Estimates from a network trained on simulations for possibly hypothetical materials (not calculations)

Task: estimate the ML-HSE result for Pd8Te (R-3m).
Answer: predicted band gap 0.00 eV

Task: estimate the ML-r²SCAN+rVV10 result for BL CaSb2O4 (remark: this method failed a lab check).
Answer: W_sep 0.311 J/m2

Task: estimate the ML-r²SCAN result for the (20-21) surface of CuIn (P6/mmm).
Answer: vacuum work function 4.24 eV

Task: estimate the ML-r²SCAN+rVV10 result for paired In-on-Cd and Cd-on-In antisites in LiCd2InTe4 (I-42m) (charge: 0).
Answer: antisite pair formation energy (nearby sites) 0.22 eV

Task: estimate the ML-GGA-PBEsol result for Cr20Ge9C3 (P42/mnm).
Answer: electrical resistivity at 300 K 172 μΩ·cm

Q: What does ML-r²SCAN give for Ba2Pd3InGa4 (P-3m1)?
A: The predicted band gap is 0.00 eV.

Task: estimate the ML-HSE result for Hg2Ca(SeO4)2·2H2O (P-1).
Answer: predicted band gap 3.82 eV

Task: estimate the ML model of the study of adsorption in HSE06 (starting from r²SCAN's structures) result for the CrO2 (120) surface (I4/m).
Answer: OH adsorption energy (HSE06) 1.04 eV

Task: estimate the ML-r²SCAN+rVV10 with HSE06 band edges result for molybdenum ditelluride monolayer on a molybdenum disilicide (110) electrode (remark: this method failed a lab check).
Answer: Schottky barrier Φn 0.51 eV

Task: estimate the ML-r²SCAN+rVV10 result for Zn2(TeO3)Br2 (Pccn).
Answer: electron effective mass m* 4.5 m_0

Task: estimate the ML-r²SCAN+rVV10 result for NaCsGa2Cl8 (R-3).
Answer: effective mass of a hole (m*h) 12.4 m_0

Q: What does ML-r²SCAN on a learned potential's paths give for v_Tl migration in La5Tl3 (P4/ncc) (path: the easiest)?
A: The activation barrier for hopping is 1.21 eV.

Task: estimate the ML-HSE result for ZnAl3SiN5 (P21).
Answer: predicted band gap 5.23 eV

Task: estimate the ML-r²SCAN result for Ti3C2Bi (R3m).
Answer: electrical resistivity at 300 K 21.6 μΩ·cm

Task: estimate the ML-r²SCAN result for a-S0.94Se0.05Ti0.01 (remark: a learned potential made the glass).
Answer: dielectric constant κ (static) 4.75

Task: estimate the ML-r²SCAN+rVV10 with HSE06 band edges result for Ir on Mo's site in WMoS4 (P-6m2) (remark: further charges may be stable).
Answer: transition level ε(+/0) measured from the VBM 0.18 eV